Estimated by a model fitted to DFT

| Compound | Space group | Case | Method | Result |
|---|---|---|---|---|
| silicon | - | nearest-neighbour pair of substitutional Ba on the Si site and Sn at a site normally held by Si | ML-HSE06 | binding energy (positive if they attract) (Ba_Si(-1) + Sn_Si(0) → Ba_Si–Sn_Si(-1)) 0.24 eV |
| Hf0.5Zr0.5O2 in hafnia's polar orthorhombic form, with Hf and Zr in alternate (001) planes | - | nearest-neighbour configuration of substitutional Y on the Hf site and interstitial Li | ML-estimated HSE06 | binding energy of the 0 complex 0.22 eV |
| zinc-blende AlAs | F-43m | nearest-neighbor pair of an O_i interstitial and substitutional W on the Al sublattice | estimated HSE06 | neutral-state association energy 0.31 eV |
| wurtzite AlN | - | In_Al-H_i pair | ML-HSE06 | neutral-state association energy 0.05 eV |